| Crystal | Theory | Remark | Electron barrier [eV] |
|---|---|---|---|
| tetragonal MnPt(101) on top of tetragonal CdAs2(100) | ML-r²SCAN+rVV10 with HSE06 band edges | this method failed a lab check | 0.05 |